AlN(000-1) contacted by MoIr3 | ML-r²SCAN with HSE06 band edges (remark: this method failed a lab check) | n-type barrier height: 2.6 eV